Estimates for ideal, clean interfaces

interface between Ir(001) and calcite-type MgCO3(10−14); ML-estimated r2SCAN+rVV10 (remark: this method failed a lab check: a work of adhesion's change between two substrates); separation work 0.65 J/m²
Pm-3m Pd3Sn(110) on Pnma SrHfO3(001); ML-estimated r2SCAN+rVV10 (remark: this method failed a lab check: work of separation); ideal work of separation (W_sep) 1.47 J/m²
cubic ScPd3(110)/fluorite ThO2(110); ML-estimated r2SCAN+rVV10 (remark: this method failed a lab check: work of separation); ideal work of separation (W_sep) 2.14 J/m²
interface between TiN(001) and V-terminated 211 MAX-type V2AlC(0001); ML-estimated r2SCAN+rVV10 (remark: this method has passed no lab check, and failed one on pairs that react); separation work 3.14 J/m²
P63/mmc AlTi4N3(0001) on Pm-3n W(111); ML-estimated r2SCAN+rVV10; ideal work of separation (W_sep) 4.99 J/m²
fcc Al(110)/hexagonal perovskite Ba5Nb4O15(0001); ML-estimated r2SCAN+rVV10 (remark: this method failed a lab check: work of separation); ideal work of separation (W_sep) 0.7 J/m²
orthorhombic TiGe2(111)/monoclinic Ga2O3(100); ML-estimated r2SCAN+rVV10 (remark: this method failed a lab check: work of separation); ideal work of separation (W_sep) 0.43 J/m²
fcc Au(110)/orthorhombic BaCl2(001); ML-estimated r2SCAN+rVV10 (remark: this method failed a lab check: work of separation); ideal work of separation (W_sep) 0.56 J/m²
P63mc CdS(10-10) on P4/mmm K2PdCl4(100); ML-estimated r2SCAN+rVV10; ideal work of separation (W_sep) 0.23 J/m²
F-43m TiNiSn(110) on Fddd Ag2SO4(011); ML-estimated r2SCAN+rVV10; ideal work of separation (W_sep) 2.11 J/m²
monoclinic NbTe2(20-1)/tetragonal CoPt(001); ML-estimated r2SCAN+rVV10; ideal work of separation (W_sep) 1.67 J/m²
P6/mmm NbB2(0001) on Fm-3m ZrO2(111); ML-estimated r2SCAN+rVV10 (remark: this method failed a lab check: work of separation); ideal work of separation (W_sep) 2.27 J/m²